Estimates from a network trained on simulations for known or invented materials.

When a KBe₂MoF₈(3-2-12) slab (R-3) (from the bulk band edges) is calculated with ML-r2SCAN+U, the IP is 7.4 eV.
We ran ML-r2SCAN+rVV10 with HSE06 band edges on a chalcopyrite MgGeP₂ (101)/tetragonal Rb₂CaH₄ (001) junction and found that its valence band lineup (MgGeP₂ measured from Rb₂CaH₄) is 1.5 eV.
When AgCrTiSe₄ (I2₁2₁2₁) (300 K) is calculated with ML-r²SCAN, the lattice contribution to thermal conductivity in the isotopically pure limit is 1.7 W m-1 K-1.
We ran ML-r²SCAN on glassy PbO-In₂O₃-B₂O₃ (molar ratio 62.1:20:17.9) (remark: a learned potential made the glass) and found that its zero-frequency dielectric constant is 16.